Machine-learning estimates, not calculations

| Compound | Method | Remark | Work of separation per unit area [J/m2] |
|---|---|---|---|
| TaN(10-10) [P-6m2] grown on IrO2(110) [P4_2/mnm] | surrogate r2SCAN+rVV10 | - | 1.79 |
| CaTiO3(001) [Pnma] grown on ZnS(110) [F-43m] | surrogate r2SCAN+rVV10 | - | 1.03 |
| WC(10-11) [P-6m2] grown on TiTe2(0001) [P-3m1] | surrogate r2SCAN+rVV10 | - | 1.41 |
| SrSn(001) [Cmcm] grown on V3Si(110) [Pm-3n] | surrogate r2SCAN+rVV10 | - | 2.13 |
| R-3m PdCoO2(01-12) on Fm-3m RbCl(100) | surrogate r2SCAN+rVV10 | this method failed a lab check: work of separation | 0.46 |
| AlSb(110) [F-43m] grown on CdSnAs2(101) [I-42d] | surrogate r2SCAN+rVV10 | - | 0.84 |
| TiSb2(112) [I4/mcm] grown on CoGe2(110) [Cmce] | surrogate r2SCAN+rVV10 | - | 2.14 |
| Pm-3m TiIr3(111) on Pm-3m MgAu(100) | surrogate r2SCAN+rVV10 | - | 3.18 |